Hf3Ti13Tc2O4 in Fd-3m by ML-r2SCAN meta-GGA (remark: without LO-TO splitting) → highest Γ-point phonon frequency 510 1/cm
Ca2SiO4 in P21/c by ML-r2SCAN meta-GGA (remark: without LO-TO splitting) → highest Γ-point phonon frequency 987 1/cm
Ca4Ge2O9 in Cm by ML-r2SCAN meta-GGA (remark: without LO-TO splitting) → highest Γ-point phonon frequency 901 1/cm
Sr2Ca2SiGe3 in P2/m by ML-r2SCAN meta-GGA (remark: without LO-TO splitting) → highest Γ-point phonon frequency 344 1/cm
Sr4Mg4Fe3F22 in P-43m by ML-r2SCAN meta-GGA (remark: without LO-TO splitting) → highest Γ-point phonon frequency 531 1/cm
Sr3GaF9 in P3m1 by ML-r²SCAN0 (remark: without LO-TO splitting) → highest Γ-point phonon frequency 573 1/cm
TlAuS2 in Cmcm by ML-r²SCAN+rVV10 (remark: without LO-TO splitting) → highest Γ-point phonon frequency 369 1/cm
FePtO2 in Aea2 by ML-r2SCAN meta-GGA (remark: without LO-TO splitting) → highest Γ-point phonon frequency 653 1/cm
VF2 in P42/mnm by ML-r²SCAN+U (remark: without LO-TO splitting) → highest Γ-point phonon frequency 497 1/cm
lanthanum sulfide (La2S3) in Ia-3 by ML-r2SCAN meta-GGA (remark: without LO-TO splitting) → highest Γ-point phonon frequency 294 1/cm
LiZnPO4 in Pnma by ML-r2SCAN meta-GGA (remark: without LO-TO splitting) → highest Γ-point phonon frequency 1125 1/cm
K4UO2(AsO4)2 in P4_2/nmc by ML-r2SCAN meta-GGA (remark: without LO-TO splitting) → highest Γ-point phonon frequency 949 1/cm
Fe2OF3 in Imma by ML-r²SCAN+U (remark: without LO-TO splitting) → highest Γ-point phonon frequency 673 1/cm
Ca3La2BiO6F3 in P21 by ML-r2SCAN meta-GGA (remark: without LO-TO splitting) → highest Γ-point phonon frequency 573 1/cm
CsRb3Mn3CuCl12 in Pnma by ML-r²SCAN+U (remark: without LO-TO splitting) → highest Γ-point phonon frequency 311 1/cm
Li6YHo2P11 in P1 by ML-r2SCAN meta-GGA (remark: without LO-TO splitting) → highest Γ-point phonon frequency 494 1/cm
Sc2Ti2MnGeO10 in P2_1/c by ML-r²SCAN+U (remark: without LO-TO splitting) → highest Γ-point phonon frequency 793 1/cm
La2HgSe4 in Fd-3m by ML-r²SCAN+rVV10 (remark: without LO-TO splitting) → highest Γ-point phonon frequency 197 1/cm
KInO2 in R-3m by ML-r²SCAN+rVV10 (remark: without LO-TO splitting) → highest Γ-point phonon frequency 504 1/cm
ordered LaAs0.5P0.5 in P-4m2 by ML-r²SCANh (remark: without LO-TO splitting) → highest Γ-point phonon frequency 208 1/cm
SiBi2O4N in P-1 by ML-r2SCAN meta-GGA (remark: without LO-TO splitting) → highest Γ-point phonon frequency 1234 1/cm
BaLa2NiO5 in Fmm2 by ML-r²SCAN+U (remark: without LO-TO splitting) → highest Γ-point phonon frequency 657 1/cm
SrB2S4 in P21/c by ML-r2SCAN meta-GGA (remark: without LO-TO splitting) → highest Γ-point phonon frequency 776 1/cm
Fe7CoAsP7O8 in P312 by ML-r²SCAN+U (remark: without LO-TO splitting) → highest Γ-point phonon frequency 719 1/cm